Surrogate-model predictions

a R-3m Bi (0001)/C2/m HgCdO2 (11-1) junction was studied in ML-estimated r2SCAN+rVV10 (remark: this method failed a lab check: work of separation), where its interface separation energy equals 0.57 J m-2.

Within ML-estimated r2SCAN+rVV10, a P6_3/mmc Ru (0001)/P4_2/mnm TiO2 (101) junction (remark: this method failed a lab check: work of separation) is found to have an interface separation energy of 1.77 J m-2.

a P4/mbm Nb3B2 (110)/Pa-3 MgSe2 (110) junction was studied in ML-estimated r2SCAN+rVV10 (remark: this method failed a lab check: work of separation), where its interface separation energy equals 3.48 J m-2.

P42/mnm IrO2(101) on P6/mmm ThIr5(0001) was studied in ML-estimated r2SCAN+rVV10, where its interface separation energy equals 4.13 J m-2.

Within ML-estimated r2SCAN+rVV10, a Fd-3m LiGa (100)/P-3m1 Ni2In3 (01-11) junction is found to have an interface separation energy of 1.87 J m-2.

Within ML-estimated r2SCAN+rVV10, Pm-3m YbPd(110) on I-42d CuGaS2(101) (remark: this method failed a lab check: work of separation) is found to have an interface separation energy of 2.04 J m-2.

Within ML-estimated r2SCAN+rVV10, I4/mmm ZrAl3(001) on I-42d ZnSnAs2(110) (remark: this method failed a lab check: work of separation) is found to have an interface separation energy of 1.45 J m-2.

Within ML-estimated r2SCAN+rVV10, a Cmcm TiSi2 (001)/C2/m Nb6C5 (021) junction is found to have an interface separation energy of 2.87 J m-2.

a Fm-3m Cu (110)/P4/mmm Ba2Nb5O9 (001) junction was studied in ML-estimated r2SCAN+rVV10, where its interface separation energy equals 1.47 J m-2.

Within ML-estimated r2SCAN+rVV10, a Fm-3m Rb2S (110)/Pm-3m PbTiO3 (110) junction is found to have an interface separation energy of 0.93 J m-2.

Within ML-estimated r2SCAN+rVV10, a R-3m Bi2Te2Se (0001)/F-43m GaP (110) junction is found to have an interface separation energy of 0.29 J m-2.

a Pbcn W2C (010)/R-3m MgCN2 (01-12) junction was studied in ML-estimated r2SCAN+rVV10 (remark: this method failed a lab check: work of separation), where its interface separation energy equals 1.58 J m-2.